# Approximate values from a learned model for real and hypothetical materials

[ML-r²SCAN] P (I41/amd), dilute Se solute: heat of solution ΔH_sol from the pure element = 0.3 eV
[ML-r2SCAN with HSE06 band edges] GeN4Si2 (I-42d, no. 122), N vacancy defect (Vac_{N}) (remark: further charges may be stable): (+/0) CTL above the VBM = 3.1 eV
[ML-r²SCAN] AgAu3Ga5Pa3 (I4_1/amd, no. 141): rigidity modulus = 48 GPa
[ML-r²SCAN] (102)-oriented La3Zn surface (Pnma, no. 62): WF = 2.9 eV
[ML-HSE] Al0.68Mg0.23Si0.09O1.43 glass (remark: a learned potential made the glass): predicted electronic gap counting tail states = 5.1 eV
[ML-r2SCAN+rVV10] AgBa9Gd9P3Te29 (R-3m, no. 166): plasma energy = 1.8 eV
[ML-r²SCAN] amorphous SiO2/HfO2 with an oxide layer of 75% Ra and 25% Ga (remark: a learned potential made the glass; this method failed a lab check; the HfO2 is largely crystalline): Vt shift = -0.90 V
[ML-r2SCAN+U] Co2Ni3O28ScTc6 (Imma, no. 74), neutral O vacancy defect (Vac_{O}), O-rich: ΔEf = 2.4 eV